Estimated by a model fitted to DFT

## film of WC(112̄0) on Ag₃Sn(021)
ML-estimated r2SCAN+rVV10 results
work of separation: 2.5 J/m²

## film of Zn₂SnO₄(001) [spinel (100)] on MgTe₂O₅(110)
ML-estimated r2SCAN+rVV10 results
work of separation: 1.2 J/m²

## I-42d MgGeAs2(001) on Fm-3m CsF(100)
ML-estimated r2SCAN+rVV10 results
work of separation: 0.3 J/m²

## film of Tm(0001) on RbTbSe₂(101̄4)
ML-estimated r2SCAN+rVV10 results
remark: this method failed a lab check: work of separation
work of separation: 1.3 J/m²

## Pnnm OsAs2(101) on Pm-3m CsAu(100)
ML-estimated r2SCAN+rVV10 results
work of separation: 1.1 J/m²

## film of Ru(101̄0) on PdSi(011)
ML-estimated r2SCAN+rVV10 results
work of separation: 3.9 J/m²

## I4/mmm TiAl3(001) on Fd-3m ZrMo2(100)
ML-estimated r2SCAN+rVV10 results
work of separation: 4.2 J/m²

## Pb(111)/trigonal boria-type B₂O₃(011̄1) stack
ML-estimated r2SCAN+rVV10 results
remark: this method failed a lab check: a work of adhesion's change between two substrates
work of separation: 0.3 J/m²

## film of ZrB₂(101̄1) on SrSn(010)
ML-estimated r2SCAN+rVV10 results
work of separation: 1.6 J/m²

## film of Ta₂Si(112) on InP(111)B
ML-estimated r2SCAN+rVV10 results
remark: this method failed a lab check: work of separation
work of separation: 3.3 J/m²

## film of CuGaSe₂(101) on AgAlO₂(101̄0)
ML-estimated r2SCAN+rVV10 results
work of separation: 0.7 J/m²

## Al(001) on OsO2(101) (rutile structure)
ML-estimated r2SCAN+rVV10 results
remark: this method has passed no lab check, and failed one on pairs that react
work of separation: 3.6 J/m²